ML-DFT (r2SCAN) predicts that LaScP (P4/nmm) has a B0 of 69 GPa.
ML-r²SCAN+rVV10 predicts that GaCdVSb2Se5 (Fmm2) has a B0 of 45.0 GPa.
ML-r²SCAN+rVV10 gives a (101)-oriented surface of AlPS4 (P-42c) (from the bulk band edges) an ionization energy of 6.49 eV.
an ML model of the study of a defect (r²SCAN, against HSE06's band edges) gives Na at an interstitial site in tetragonal Lu2Ge2O7 (remark: further charges may be stable) an E_f(defect) at EF = (EV + EC)/2 for the most favorable chemical potentials of 1.13 eV.